Approximate values from a learned model for known or invented materials (not first-principles results):

[ML-HSE06 on a learned potential's paths] trigonal Ir3 O12 Sr4 Ti1 (P-3m1), O vacancy hopping, ion charge: -2, path: the easiest: migration barrier = 1.70 eV
[ML-r²SCAN with HSE06 band edges] Ga2AsSb (001) contacted by TiB2 (remark: this method failed a lab check): electron barrier = 0.11 eV
[ML-r²SCAN+rVV10] monoclinic Ag2 Ce1 K2 Se4 (C2/m): formation energy = -1.25 eV per atom
[ML-r²SCAN and r²SCAN+rVV10] orthorhombic Al4 Sb2 Te3 (Imm2): electronic permittivity = 8.4
[ML-r²SCAN+rVV10 with HSE06 band edges] Au (001) deposited on rutile-structured MgF2 (101): electron barrier = 3.82 eV
[ML-r²SCAN+rVV10] amorphous zirconium lanthanum hafnium silicon oxide (La/(Zr+La+Hf+Si) = 0.3, Hf/(Zr+La+Hf+Si) = 0.1, Si/(Zr+La+Hf+Si) = 0.03) (remark: a learned potential made the glass): formation energy = -3.71 eV/atom
[ML-PBEsol] orthorhombic Be4 Cu1 In2 Nb1 S8 (Pmmn): static dielectric constant = 16.9
[ML-r2SCAN] monoclinic F4 Mg15 N1 O14 Ti2 (P2/m): estimated band gap = 0.00 eV
[ML-r2SCAN] tetragonal barium orthostannate (P4_2/ncm): mean lattice thermal conductivity with one isotope of each element at 300 K by the Boltzmann equation in r2SCAN = 3.5 W/(m K)
[ML-r²SCAN+rVV10 with HSE06 band edges] monolayer MoTe2 supported on Rh (111) (remark: this method failed a lab check): electron barrier = 0.81 eV
[ML-HSE06] amorphous Se-Sb-Si-Ge (20 at.% Sb, 15 at.% Si and 6 at.% Ge, balance Se) (remark: a learned potential made the glass): estimated gap without tail states = 2.25 eV
[ML-r2SCAN] tetragonal H1 In1 Mg2 (P4/nmm): phonon-limited resistivity at 300 K = 11.8 μΩ cm
[ML-r2SCAN] orthorhombic Al1 Ge1 Mo2 Sr1 (Imm2): estimated band gap = 0.00 eV
[ML-r²SCAN+rVV10] monolayer WSe2 supported on Rh (111): unrelaxed work of separation = 1.26 J/m²
[ML-r2SCAN] amorphous tin silicon oxide (Sn0.55Si0.45O2) (remark: a learned potential made the glass): static dielectric constant = 8.8
[ML-r2SCAN] orthorhombic ordered Al1.5Ga1.5RhSe3S3 (010) (Fdd2): ionization energy = 5.87 eV
[ML-r2SCAN] cubic copper (Fm-3m), dilute Ga impurity: heat of solution from its element = -0.45 eV
[ML-r2SCAN] hexagonal Ge7 Ni12 Pr2 (10-10) (P-6): surface energy = 1.45 J/m²
[ML-r²SCAN+rVV10] monoclinic As1 Cl1 F3 K1 (P2_1/c): shear modulus = 9.1 GPa
[an ML model of a dielectric-dependent hybrid with spin–orbit coupling] β-Ga1.75Al0.25O3/β-Ga2O3 heterojunction (substrate: β-Al1.25In0.25Ga0.5O3(010)) (remark: this method failed a lab check): hole barrier from the first layer into the second = 0.03 eV
[ML-HSE06] LaPO4 (I41/amd), Zr on La's site (remark: further charges may be stable): transition level above valence band (+1/0) = 5.13 eV
[ML-HSE06] monoclinic H1 O8 Rb3 Te2 (C2/m): estimated band gap = 4.45 eV
[ML-r²SCAN with HSE06 band edges] rhombohedral Ba3 O6 Pt1 Zn1 (R-3c), F at the O position (remark: further charges may be stable): transition level above valence band (+1/0) = 2.11 eV
[ML-r2SCAN] triclinic C10H12O3 (P-1) (remark: without LO-TO splitting): highest zone-center phonon = 3202 cm⁻¹